# Approximate values from a learned model for known or invented materials

GeSiTe [P4] | ML-r2SCAN+rVV10 | estimated band gap 0.31 eV
monolayer antimonene supported on Ru(10-11) | ML-r2SCAN+rVV10 | unrelaxed work of separation W_sep 2.75 J m-2